compound  space group  functional  amorphous limit of the lattice thermal conductivity [W/(m·K)]
TlZn2SiF8  P-1  ML-DFT-r2SCAN  0.621